Source of all values: a machine-learned model estimating the named method's output, not calculations or measurements. Some random noise has been added.

We report the ML-r2SCAN interfacial segregation energy for an extra Nb atom between lattice sites in the interfacial region of In/Si(110) (remark: an idealized interface) as -1.6 eV.
The entry for one Ga atom in place of a host Ti atom adjacent to a single Zr interstitial in rutile TiO2 records the ML-HSE06 neutral complex binding energy as 3.90 eV.
For the binding energy (neutral pair relative to its separate neutral parts, positive if bound) for an extra Li atom between lattice sites and an extra H atom between lattice sites on neighbouring sites in θ-Al2O3, the ML-HSE06 value is 0.7 eV.
For the Na(110)/TiO2-ended SrTiO3(001) (cubic perovskite structure) interface after the addition of S impurities at 7.4e14 cm⁻² (remark: this method failed a lab check: a work of adhesion's change between two substrates), the relaxed separation work expected from ML-r2SCAN+rVV10 is about 0.9 J/m².
For the SrGe/Si(110) heterointerface hosting interstitial Pd (remark: an idealized interface), we find the ML-r2SCAN interface segregation energy (referenced to the dopant inside the semiconductor, negative if the best interface site attracts it) to be -1.3 eV.
If ML-r2SCAN is used for substitutional As on the Si site at an interface site in the YSb/SiGe(110) stack (remark: an idealized interface), the resulting segregation energy per dopant atom is -1.4 eV.
Within ML-r2SCAN, the segregation energy (final minus initial energy as the dopant leaves the semiconductor interior for the best interface site) for Pd (fcc) on SiGe(001) with Be on the Si sublattice at the interface (remark: an idealized interface) comes to -1.01 eV.
[ML-HSE06] The pair stabilization energy (energy saved by combining two neutral defects into a neutral complex) for a complex of a single N atom replacing Si and Ga on a host lattice site at nearest-neighbour separation in silicon is about 2.1 eV.
According to ML-HSE06, the interstitial-to-cluster binding energy for the complex formed when interstitial F joins a vacant site bordered by three In in substitutional positions in germanium (remark: all defects neutral) equals 2.3 eV.
Property: defect-pair binding energy; system: the 1NN complex of substitutional Cr on the Ge site with Re occupying one Si site in SiGe, ordered as zinc blende (the real alloy is random) (remark: all defects neutral); ML-HSE06 value: 2.1 eV.
Here the work of separation after relaxation for LaScO3(100) (orthorhombic perovskite structure) coated with Cu(111), with F at a dose of 5.1e14 cm^-2 at the boundary (remark: this method failed a lab check: a work of adhesion's change between two substrates) is given by ML-r2SCAN+rVV10 as 1.86 J/m².
According to ML-r2SCAN+rVV10, the relaxed work of adhesion for a film of NiAl(110) on C49-type HfSi2(101) with 9.4 atoms/nm² of Cl at the interface (remark: this method has passed no lab check, and failed one on pairs that react) equals 0.81 J/m2.
The ML-HSE06 prediction for the association energy (energy released on pairing, with all species neutral) of the O interstitial and La substituting for In side by side in In0.5Ga0.5As, with In and Ga in alternate (001) planes (the real alloy is mostly random) is 1.2 eV.
The value we adopt for the ML-r2SCAN energy of segregation (dopant at the optimal interface site minus dopant in the semiconductor) of an interstitial N atom at the buried interface of Nb3Rh-covered Si(001) (remark: an idealized interface) is -2.4 eV.
Going by ML-HSE06, the pairing energy (isolated neutral defects minus neutral pair, positive if bound) for one Na atom in an interstitial position and Ag on the Ge sublattice on neighbouring sites in SiGe should be about 1.4 eV.
Using ML-HSE06, we find that the sequential binding energy (energy with which the preformed neutral cluster holds one further neutral interstitial) for the defect in Si made by adding the Mn interstitial to a complex of one vacancy and three Bi on adjoining lattice sites is about 1.4 eV.
Applied to Mo(110)/Co-ended FeSi-type CoSi(111) with C at 7.0 atoms per nm² between film and substrate (remark: not checked against measurements), ML-r2SCAN gives the work of separation (relaxed, with the impurity staying on whichever surface gives the lower energy) as 2.8 J/m².
